compound & method & remark & conduction band lineup (film measured from the substrate) [eV] \\
\hline
P21/m ZrS3(001) on P63/mmc MoSe2(0001) & ML-r²SCAN+rVV10 with HSE06 band edges & - & -0.69 \\
orthorhombic P(010)/tetragonal InGaAs$_2$(001) [zincblende (100)] heterostructure & ML-r²SCAN+rVV10 with HSE06 band edges & - & -0.24 \\
orthorhombic perovskite GdGaO$_3$(110)/rhombohedral Ca$_2$PI(10$\bar{1}$1) heterostructure & ML-r²SCAN+rVV10 with HSE06 band edges & 4f levels left out & 0.20 \\
1:2 ordered perovskite Ba$_3$MgNb$_2$O$_9$(11$\bar{2}$0)/tetragonal CuInSe$_2$(101) heterostructure & ML-r²SCAN+rVV10 with HSE06 band edges & - & 0.83 \\
Fm-3m BaSe(100) on Fm-3m PbSe(110) & ML-r²SCAN+rVV10 with HSE06 band edges & - & 1.39 \\
zircon-type TaBO$_4$(110)/cubic RuSi(100) heterostructure & ML-r²SCAN+rVV10 with HSE06 band edges & - & 0.73 \\
monoclinic MgMoO$_4$(010)/hexagonal MoS$_2$(0001) heterostructure & ML-r²SCAN+rVV10 with HSE06 band edges & - & 1.47 \\
α-CaF$_2$(110)/BiScS$_3$(001) (Pnma) heterostructure, lattice match 2 & ML-r²SCAN+rVV10 with HSE06 band edges & - & 4.05 \\
Cmcm BaPdS2(110) on I-42m Cu2ZnSiTe4(001) & ML-r²SCAN+rVV10 with HSE06 band edges & - & -0.26 \\
orthorhombic Ca$_2$Sn(001)/tetragonal BaTe$_3$(001) heterostructure & ML-r²SCAN+rVV10 with HSE06 band edges & - & 0.21 \\
rhombohedral GeSb$_2$Te$_4$(0001)/GaSe(0001) (P6$_3$/mmc) heterostructure & ML-r²SCAN+rVV10 with HSE06 band edges & - & -0.77 \\
I-42m Cu2HgGeS4(001) on Pm-3m CsAu(110) & ML-r²SCAN+rVV10 with HSE06 band edges & - & -0.46 \\
orthorhombic Cs$_2$S$_3$(010)/cubic LaAlO$_3$(100) heterostructure, lattice match 3 & ML-r²SCAN+rVV10 with HSE06 band edges & - & -0.94 \\
orthorhombic RbO(001)/rhombohedral BaSiF$_6$(11$\bar{2}$0) heterostructure & ML-r²SCAN+rVV10 with HSE06 band edges & - & 0.89 \\
TiO$_2$(100) (P4$_2$/mnm)/orthorhombic Ca$_2$Ge(001) heterostructure & ML-r²SCAN+rVV10 with HSE06 band edges & - & -0.35 \\
tetragonal CaMoO$_4$(112)/tetragonal XeF$_2$(101) heterostructure, lattice match 3 & ML-r²SCAN+rVV10 with HSE06 band edges & - & 1.39 \\
polar orthorhombic ZrO$_2$(110)/cubic CdS(110) heterostructure & ML-r²SCAN+rVV10 with HSE06 band edges & - & 1.88 \\
monoclinic As$_2$Te$_3$(001)/HfO$_2$(001) (Pbca) heterostructure & ML-r²SCAN+rVV10 with HSE06 band edges & - & -1.72 \\
Pm-3m CsBr(110) on P42/mnm SnO2(100) & ML-r²SCAN+rVV10 with HSE06 band edges & - & 3.81 \\
cubic Si(111)/cubic SrF$_2$(111) heterostructure & ML-r²SCAN+rVV10 with HSE06 band edges & - & -2.01 \\
rhombohedral ZnPtF$_6$(01$\bar{1}$2)/monoclinic InTaO$_4$(010) heterostructure & ML-r²SCAN+rVV10 with HSE06 band edges & - & -2.21 \\
orthorhombic GeS(001)/orthorhombic RbO(001) heterostructure, lattice match 4 & ML-r²SCAN+rVV10 with HSE06 band edges & - & -2.43 \\
R-3m Ba2NF(01-12) on R-3m RbSmO2(10-14), fit 2 & ML-r²SCAN+rVV10 with HSE06 band edges & 4f levels left out & -0.92 \\
cubic antiperovskite Na$_3$OCl(100)/cubic ThO$_2$(111) heterostructure & ML-r²SCAN+rVV10 with HSE06 band edges & - & -1.74 \\